Estimates, from a fitted model

Chapter 3 focuses on Ga2Cu2I8Cl3, with an ML-estimated linear thermal expansion coefficient of 18.1 10⁻⁶/K.
Chapter 3 focuses on Zr0.76Cd0.24O2, with an ML-estimated linear thermal expansion coefficient of 8.1 10⁻⁶/K.